1. a-Lu2Zn2O5/GaN: ML-r²SCAN with hybrid band edges (remark: a learned potential made the glass; this method failed a lab check) CBO (Lu2Zn2O5 − GaN) 0.31 eV
2. a-Al0.9Lu0.1O1.5/4H-SiC: ML-r²SCAN with hybrid band edges (remark: a learned potential made the glass; this method failed a lab check) CBO (Al0.9Lu0.1O1.5 − 4H-SiC) 0.91 eV
3. amorphous B0.6Al0.4O1.5 on InGaP2: ML-r²SCAN with hybrid band edges (remark: a learned potential made the glass; this method failed a lab check) CBO (B0.6Al0.4O1.5 − InGaP2) 3.68 eV
4. a-Ti0.6Sr0.4O1.6/Si: ML-r²SCAN with hybrid band edges (remark: a learned potential made the glass; this method failed a lab check) CBO (Ti0.6Sr0.4O1.6 − Si) 0.90 eV
5. a-Al0.9In0.1O1.24N0.14/GaN: ML-r²SCAN with hybrid band edges (remark: a learned potential made the glass; this method failed a lab check) CBO (Al0.9In0.1O1.24N0.14 − GaN) 1.22 eV
6. a-Si0.6Be0.4O1.6/GaN: ML-r²SCAN with hybrid band edges (remark: a learned potential made the glass; this method failed a lab check) CBO (Si0.6Be0.4O1.6 − GaN) 4.06 eV
7. amorphous Be1O0.61N0.26 on monolayer MoTe2: ML-r²SCAN with hybrid band edges (remark: a learned potential made the glass; this method failed a lab check) CBO (Be1O0.61N0.26 − MoTe2) 3.13 eV
8. a-Si0.8Nb0.2O2.1/4H-SiC: ML-r²SCAN with hybrid band edges (remark: a learned potential made the glass; this method failed a lab check) CBO (Si0.8Nb0.2O2.1 − 4H-SiC) 1.39 eV
9. amorphous B0.5Ho0.5O0.91N0.39 on GaN: ML-r²SCAN with hybrid band edges (remark: a learned potential made the glass; this method failed a lab check; 4f levels left out) CBO (B0.5Ho0.5O0.91N0.39 − GaN) 2.19 eV
10. a-Sn0.6Zr0.4O2/InAs: ML-r²SCAN with hybrid band edges (remark: a learned potential made the glass; this method failed a lab check) CBO (Sn0.6Zr0.4O2 − InAs) 1.23 eV
11. a-Si0.8Ba0.2O1.8/InP: ML-r²SCAN with hybrid band edges (remark: a learned potential made the glass; this method failed a lab check) CBO (Si0.8Ba0.2O1.8 − InP) 3.63 eV
12. a-Ca0.6Si0.4O1.2N0.13/single-layer WSe2: ML-r²SCAN with hybrid band edges (remark: a learned potential made the glass; this method failed a lab check) CBO (Ca0.6Si0.4O1.2N0.13 − WSe2) 2.65 eV
13. a-Si0.6Dy0.4O1.8/4H-SiC: ML-r²SCAN with hybrid band edges (remark: a learned potential made the glass; this method failed a lab check; 4f levels left out) CBO (Si0.6Dy0.4O1.8 − 4H-SiC) 1.85 eV
14. a-Si0.8Nb0.2O2.1/GaP: ML-r²SCAN with hybrid band edges (remark: a learned potential made the glass; this method failed a lab check) CBO (Si0.8Nb0.2O2.1 − GaP) 1.64 eV
15. a-Ti0.8Ga0.2O1.9/single-layer MoS2: ML-r²SCAN with hybrid band edges (remark: a learned potential made the glass; this method failed a lab check) CBO (Ti0.8Ga0.2O1.9 − MoS2) 0.60 eV
16. a-Ta0.8Ga0.2O2.3/AlGaAs2: ML-r²SCAN with hybrid band edges (remark: a learned potential made the glass; this method failed a lab check) CBO (Ta0.8Ga0.2O2.3 − AlGaAs2) 0.49 eV